crystal  symmetry  system  method  remark  result
(332) Zr₂Pt surface  No. 140  -  ML-r2SCAN  -  workfunction 3.91 eV
La₆CP₂  No. 14  pair of La_P and P_La antisite defects, charge: 0  ML-r2SCAN  -  site-exchange energy for two neighboring atoms 3.53 eV
VAg₂SbMo₂O₁₁  No. 82  -  ML-r²SCANh  without LO-TO splitting  top zone-centre optical mode 934 cm⁻¹
Ir₃Mg/HfSiO₄ stack  -  -  ML-r2SCAN  a learned potential made the glass; this method failed a lab check  EWF 4.13 eV
SrLaAlGe₃  No. 2  -  ML-r2SCAN  -  predicted energy band gap 0.00 eV
Au₆Sn₇Ge₃P₁₂  No. 146  -  ML-r²SCAN+rVV10  -  B0 75 GPa
Cu(110) on Ag₂BaSnSe₄(010)  -  -  ML-r²SCAN+rVV10  this method failed a lab check  work per unit area to separate the interface into two free surfaces 1.38 J m⁻²
Gd₇Co₃  No. 31  -  ML-r2SCAN  -  E_form -0.02 eV atom⁻¹
Ni₅₉Zr₂₈Si₁₃ amorphous alloy  -  -  ML-r2SCAN  a learned potential made the glass  energy of formation from the elements -0.46 eV atom⁻¹
C₄H₁₄CuK₂N₆O₈  No. 14  -  ML-HSE06  -  predicted energy band gap 4.22 eV
(100) Hf₃Ti₃Fe₃CoRu₆ surface  No. 119  -  ML-r2SCAN  -  surface energy σ 2.57 J m⁻²
CuH₃AtO₆·H₂O  No. 19  -  ML-HSE06  -  predicted energy band gap 3.54 eV
Rh in hcp Co at 800 K  -  -  ML-r2SCAN  -  grain-boundary segregation free energy ΔG_seg -0.18 eV
Na₂Sc₃Ta₃TiO₁₅  No. 2  -  ML-r2SCAN  -  high-frequency dielectric constant ε∞ (r2SCAN) 4.21
Pd solute in Ta at 800 K  -  -  ML-r2SCAN  -  grain-boundary segregation free energy ΔG_seg -0.51 eV
ordered Ge₀.₃₁₂₅Si₀.₆₈₇₅  No. 1  aluminum-for-germanium substitution (Al_Ge)  ML-r²SCAN with HSE06 band edges  further charges may be stable  (-1/0) acceptor level above the valence band 0.01 eV